Ga2AsSb (110) covered by PtSn2 by ML-r²SCAN with HSE06 band edges (remark: this method failed a lab check) => electron barrier 0.24 eV